These calculated values have been blurred a little, so none is exact

| compound | space group | system | functional | remark | result |
|---|---|---|---|---|---|
| hexagonal BN | P63/mmc, #194 | Au(i) diffusion, q = +1 | approximate DFT-HSE06 | - | migration barrier (within the (0 0 1) plane) 0.21 eV |
| zinc-blende InP | F-43m, #216 | Mo(i) diffusion, q = +1, unpaired electrons: 5 | approximate DFT-r2SCAN | The test that the top is a first-order saddle didn't settle | migration barrier (in all three dimensions) 0.96 eV |
| zircon-type HfSiO4 | I41/amd, #141 | Ta(i) diffusion, q = +2, unpaired electrons: 1 | approximate DFT-r2SCAN | - | migration barrier (along [0 0 1]) 0.82 eV |
| bcc Ta | Im-3m, #229 | diffusion of tantalum-site aluminum via tantalum vacancies | approximate DFT-r2SCAN | - | migration barrier (in all three dimensions) 0.88 eV |
| AlN | P63mc | Sn migration by the interstitial mechanism, wurtzite, charge +4 | approximate DFT-r2SCAN | r2SCAN's barrier changed by -0.40 eV from the smaller supercell to the larger, so it may not be converged in the cell's size; In r2SCAN a form with the displaced host atom further from the guest, or the host further rearranged, lies up to 0.5 eV below the lowest compact form | migration barrier (within the (0 0 1) plane) 2.81 eV |
| zinc-blende ZnTe | F-43m, #216 | Mn(i) diffusion, q = +1, unpaired electrons: 4 | approximate DFT-r2SCAN | - | migration barrier (in all three dimensions) 0.47 eV |
| zinc-blende ZnSe | F-43m, #216 | Cl(i) diffusion, q = +1 | approximate DFT-r2SCAN | - | migration barrier (in all three dimensions) 0.67 eV |
| polar orthorhombic HfO2 | Pca21, #29 | N(i) diffusion, q = -3 | approximate DFT-r2SCAN | r2SCAN's barrier changed by -0.35 eV from the smaller supercell to the larger, so it may not be converged in the cell's size | migration barrier (along [0 0 1]) 1.08 eV |
| zinc-blende BAs | F-43m, #216 | Co(i) diffusion, q = 0, unpaired electrons: 1 | approximate DFT-r2SCAN | - | migration barrier (in all three dimensions) 1.52 eV |
| bulk 2H-WSe2 | P63/mmc, #194 | Cl(i) diffusion, q = -1 | approximate DFT-r2SCAN | r2SCAN's barrier changed by -0.29 eV from the smaller supercell to the larger, so it may not be converged in the cell's size | migration barrier (within the (0 0 1) plane) 1.76 eV |